ML estimates for known or invented materials (not first-principles results):

compound; symmetry; case; method; remark; result
amorphous Ge45As13Sb5Se37; -; -; ML-r²SCAN+rVV10; a learned potential made the glass; energy of formation from the elements -0.05 eV per atom
EuCd2I6; R-3m; -; ML-r²SCAN+rVV10; -; hole effective mass mp* 23.2 m_0
monolayer Sb2Te3 on As(0001); -; -; ML-r²SCAN+rVV10 with HSE06 band edges; this method failed a lab check; electron barrier height -0.11 eV
Li4Mg3Zn9Ga4S20; P1; (11-1) surface; ML-r²SCAN+rVV10; -; E_surf 0.69 J m⁻²
N16Al15B; P2/c, no. 13; -; ML-r2SCAN; -; estimated band gap 4.15 eV
Bi6SeO12; R-3, no. 148; Sn-on-Bi substitution; ML-r²SCAN with HSE06 band edges; further charges may be stable; transition level ε(0/+) measured from the VBM 2.01 eV
ordered CuGa0.5Al0.5SeS; C2, no. 5; Mn-on-Cu substitution, growth conditions giving the lowest defect formation energy; ML-r²SCAN with HSE06 band edges; further charges may be stable; defect formation enthalpy with the Fermi energy at midgap 0.39 eV
NbCrN on GaAs(110); -; -; ML-r2SCAN; -; interface energy E_int 0.57 J m⁻²
Ni2Ge(BO3)2; R-3, no. 148; -; ML-r²SCAN+U; -; average electron effective mass 13.3 m_0
BaReN3; C2/c, no. 15; Ba vacancy; ML-r²SCAN with HSE06 band edges; further charges may be stable; transition level ε(−/0) measured from the VBM 0.81 eV
amorphous Sn60Zn34Ta6 oxide; -; -; ML-r²SCAN+rVV10; a learned potential made the glass; modulus of elasticity in tension 118 GPa
a-(MgO)0.656(HfO2)0.286(La2O3)0.058; -; -; ML-r²SCAN+rVV10; a learned potential made the glass; mass density 5.71 g/cm3
CaFe4Ge6; I-42m, no. 121; neutral Ge vacancy, under germanium-rich conditions; ML-r2SCAN; -; formation enthalpy 1.36 eV
hexagonal Cr2AlC(0001)/orthorhombic Bi2GeO5(100); -; -; ML-r²SCAN+rVV10; this method failed a lab check; interface separation energy 3.45 J m⁻²
BaSn0.5Ge0.5O3–LaScO3 heterointerface on BiScO3(001); -; -; an ML model of a dielectric-dependent hybrid + SOC; this method failed a lab check; conduction band step from BaSn0.5Ge0.5O3 to LaScO3 3.95 eV
GeTa(PO4)3; R3c; Nb on Ge's site; ML-HSE06; further charges may be stable; transition level ε(−/0) measured from the VBM 4.64 eV
Pt2CuBe; P4/mmm, no. 123; neutral Pt vacancy, under platinum-rich conditions; ML-r2SCAN; -; formation enthalpy 1.92 eV
Mg10Be3Zn2O15; Pmn21; (120) surface; ML-r2SCAN; -; E_surf 1.38 J m⁻²
ZnSnSbAs; Cc; Si on As's site, in the growth that favours it most; ML-r²SCAN+rVV10 with HSE06 band edges; further charges may be stable; defect formation enthalpy with the Fermi energy at midgap 0.70 eV
ZnIn3S4; R-3m, no. 166; -; ML-r2SCAN; -; incompressibility 34.5 GPa
film of VPt on Si(110), with segregated Cl; -; -; ML-r2SCAN; -; interface energy E_int 0.05 J m⁻²
Mn2Si; P-3m1; -; ML-r2SCAN; -; αV/3 at 300 K 13.6 ×10⁻⁶ K⁻¹
a-(Al2O3)0.537(P2O5)0.194(B2O3)0.12(SiO2)0.148; -; -; ML-r²SCAN+rVV10; a learned potential made the glass; modulus of elasticity in tension 89 GPa
Ca4Ga5Ge4As4; R-3m, no. 166; -; ML-r²SCAN+rVV10, from the Fermi surface; -; average plasma frequency 2.07 eV